Estimated by a model fitted to DFT

ML-estimated r²SCAN+rVV10 predicts that YAlO<sub>3</sub>(100) on SrSb<sub>2</sub>O<sub>6</sub>(10-11) has a work of separation of 1.5 J/m². ML-estimated r²SCAN+rVV10 gives the Pd(111)/Si<sub>2</sub>N<sub>2</sub>O(010) (sinoite structure) interface (remark: this method failed its lab check) a work of separation of 2.1 J/m². ML-estimated r²SCAN+rVV10 gives TaN(10-11) (P-62m) on SrCO<sub>3</sub>(101) (remark: this method failed a lab check: work of separation) a work of separation of 1.4 J/m². ML-estimated r²SCAN+rVV10 gives SrMg<sub>2</sub>N<sub>2</sub>(10-11) on Tm<sub>2</sub>O<sub>2</sub>S(01-11) a work of separation of 1.4 J/m². ML-estimated r²SCAN+rVV10 gives the Sr(001)/Si-ended La<sub>2</sub>SiO<sub>5</sub>(010) (X1 oxyorthosilicate structure) interface (remark: this method failed a lab check: a work of adhesion's change between two substrates) a work of separation of 0.8 J/m². ML-estimated r²SCAN+rVV10 gives AgMg(110) on MgF2(101) (rutile structure) (remark: this method failed a lab check: a work of adhesion's change between two substrates) a work of separation of 0.8 J/m². ML-estimated r²SCAN+rVV10 gives Ta<sub>2</sub>C(01-11) on Lu(10-11) a work of separation of 3.4 J/m². ML-estimated r²SCAN+rVV10 predicts that WTe<sub>2</sub>(001) on MgPd(110) has a work of separation of 1 J/m². ML-estimated r²SCAN+rVV10 gives the Al<sub>3</sub>Sc(111)/W<sub>5</sub>Si<sub>3</sub>(101) (W5Si3 structure) interface (remark: this method has passed no lab check, and failed one on pairs that react) a work of separation of 3.4 J/m². ML-estimated r²SCAN+rVV10 gives the R-3 CaSnO3(0001)/Pnma LaCrO3(110) interface a work of separation of 1.6 J/m². ML-estimated r²SCAN+rVV10 predicts that Co<sub>2</sub>MnSi(111) on Ni(111) has a work of separation of 4.1 J/m². ML-estimated r²SCAN+rVV10 gives IrO<sub>2</sub>(100) on ZrN(100) a work of separation of 3.9 J/m². ML-estimated r²SCAN+rVV10 predicts that YPt<sub>3</sub>(111) on ThRh<sub>3</sub>(111) has a work of separation of 4 J/m². ML-estimated r²SCAN+rVV10 gives Ni<sub>3</sub>Sn<sub>4</sub>(100) on TbAs(100) a work of separation of 1.8 J/m². ML-estimated r²SCAN+rVV10 gives Ti<sub>3</sub>AlC(100) on GaO<sub>2</sub>H(100) (remark: this method failed a lab check: work of separation) a work of separation of 1.4 J/m². ML-estimated r²SCAN+rVV10 gives P63/mmc Be(0001) on I41md TaP(101) a work of separation of 2.8 J/m². ML-estimated r²SCAN+rVV10 predicts that LaMg<sub>3</sub>(111) on PtTe<sub>2</sub>(0001) has a work of separation of 1.5 J/m². ML-estimated r²SCAN+rVV10 gives ScNi<sub>2</sub>(111) on AgBr(100) (remark: this method failed a lab check: work of separation) a work of separation of 2.1 J/m². ML-estimated r²SCAN+rVV10 gives Th(110) on hexagonal Co(10-10) a work of separation of 3.8 J/m². ML-estimated r²SCAN+rVV10 predicts that P6422 TaSi2(0001) on Fm-3m LaH2(111) has a work of separation of 2.3 J/m². ML-estimated r²SCAN+rVV10 predicts that Pm-3m Ni3Si(110) on F-43m TiNiSn(110) (remark: this method failed a lab check: work of separation) has a work of separation of 4.3 J/m². ML-estimated r²SCAN+rVV10 gives LiF(100) on SrS(100) a work of separation of 0.4 J/m². ML-estimated r²SCAN+rVV10 predicts that P42/mnm CoGa3(001) on P4/mmm MnPt(001) has a work of separation of 3.5 J/m². ML-estimated r²SCAN+rVV10 gives R-3m CdCl2(0001) on R-3m SrCN2(11-20) a work of separation of 0.3 J/m². ML-estimated r²SCAN+rVV10 predicts that P-3m1 SiTe2(0001) on Pmn21 Ag3AsS4(010) (remark: this method failed a lab check: work of separation) has a work of separation of 0.3 J/m². ML-estimated r²SCAN+rVV10 predicts that Pnma SrCaSi(001) on C2/c SnNb2O6(100) has a work of separation of 1.5 J/m². ML-estimated r²SCAN+rVV10 gives LaPd<sub>3</sub>(111) on hexagonal NbN(10-10) a work of separation of 1.9 J/m². ML-estimated r²SCAN+rVV10 gives VN(100) on Zn<sub>2</sub>SnO<sub>4</sub>(010) [spinel (110)] (remark: this method failed a lab check: work of separation) a work of separation of 2.4 J/m². ML-estimated r²SCAN+rVV10 predicts that the Pb(001)/Ta-ended TaN(0001) (ε-TaN structure) interface (remark: this method has passed no lab check, and failed one on pairs that react) has a work of separation of 3 J/m². ML-estimated r²SCAN+rVV10 gives BaBr<sub>2</sub>(001) on SnO<sub>2</sub>(101) a work of separation of 0.8 J/m². ML-estimated r²SCAN+rVV10 predicts that Rh(111) on MgGa2O4(001) (spinel structure) (remark: this method failed a lab check: a work of adhesion's change between two substrates) has a work of separation of 1.2 J/m². ML-estimated r²SCAN+rVV10 predicts that BaZrN<sub>2</sub>(001) on hexagonal MoTe<sub>2</sub>(0001) has a work of separation of 0.5 J/m².